# Approximate values from a learned model for real and hypothetical materials

In0.75Al0.1875Ga0.0625As/InAlP (68.75% In) interface, pseudomorphic on In0.75Al0.25As(001) by ML-HSE06 + SOC (remark: this method failed a lab check) → electron barrier from the first layer into the second 0.61 eV
In0.9375Ga0.0625As0.9375Sb0.0625/InAlP (25% In) interface, pseudomorphic on AlP0.3125Sb0.6875(001) by ML-HSE06 + SOC (remark: this method failed a lab check) → electron barrier from the first layer into the second 0.66 eV